Estimated by a model fitted to DFT

formula & symmetry & system & theory & result \\
\hline
wurtzite GaN & - & Sb on Ga's site next to interstitial Ga & ML-estimated HSE06 & binding energy at E_F = mid-gap -1.69 eV \\
Hf0.5Zr0.5O2 in hafnia's polar orthorhombic form, with Hf and Zr in alternate (001) planes & - & Ti on the Hf site beside Re substituting for Zr & ML-HSE06 & energy gain upon Re_Zr(-1) + Ti_Hf(-1) → Re_Zr–Ti_Hf(-2) 0.04 eV \\
monoclinic HfO2 & P21/c & Te_O-Zr_Hf complex & surrogate HSE06 & binding energy when E_F lies at the conduction band's bottom 0.44 eV \\
wurtzite ZnO & - & substitutional Fe on the Zn site directly beside interstitial H & ML-predicted HSE06 & binding energy (positive if they attract) (Fe_Zn(0) + H_i(+1) → Fe_Zn–H_i(+1)) 0.26 eV \\
α-Al2O3 & - & substitutional Sc on the Al sublattice beside F substituting for O & ML-estimated HSE06 & energy lowering upon pairing, F_O(-1) + Sc_Al(-2) → F_O–Sc_Al(-3) 2.08 eV \\
bulk hexagonal BN & - & Si occupying one B site in the first coordination shell of N at an interstitial site & ML-estimated HSE06 & neutral-state association energy 3.3 eV \\
beta-Ga2O3 & C2/m & nearest-neighbor pair of a F atom at an interstitial site and a N atom occupying an O site & ML-estimated HSE06 & binding energy (positive if they attract) (Fermi level at mid-gap) 0.63 eV \\
sinoite (Si2N2O) & - & nearest-neighbor pair of Zn on the Si site and Zn in place of one Si atom & estimated HSE06 & binding energy (positive if they attract) (Zn_Si(0) + Zn_Si(0) → Zn_Si–Zn_Si(0)) 1.01 eV \\
bixbyite In2O3 & - & F_i defect as a nearest neighbour of an extra O atom between lattice sites & ML-HSE06 & E_B (neutral) 0.77 eV \\
zinc-blende InP & F-43m & 1NN complex of Li at an interstitial site with one P atom in place of a host In atom & estimated HSE06 & binding energy when E_F lies at the conduction band's bottom 0.46 eV \\
quartz-type GeO2 & - & complex of Ca substituting for Ge and a Zr atom occupying a Ge site & estimated HSE06 & binding energy of the pair in charge state +1 0.82 eV \\
wurtzite AlN & - & Ti on the Al sublattice and Ta at a site normally held by Al side by side & ML-HSE06 & binding energy (positive if they attract) (Ta_Al(+2) + Ti_Al(0) → Ta_Al–Ti_Al(+2)) 0.24 eV \\
fluorite CeO2 & - & Ta occupying one Ce site in the first coordination shell of an extra Cr atom between lattice sites & ML-estimated HSE06 & binding energy associated with Ta_Ce(0) + Cr_i(-1) → Ta_Ce–Cr_i(-1) 1.01 eV \\
rock-salt MgO & - & P-on-O substitution and the Mg vacancy side by side & surrogate HSE06 & binding energy (positive if they attract) (P_O(+5) + v_Mg(0) → P_O–v_Mg(+5)) 6.12 eV \\
alpha-quartz SiO2 & - & H_i-K_i pair & ML-HSE06 & equilibrium binding energy at the conduction band's bottom -0.38 eV \\
4H-SiC & P63mc & As_Si-Au_Si pair & ML-predicted HSE06 & Fermi-level-dependent binding energy at mid-gap 0.64 eV \\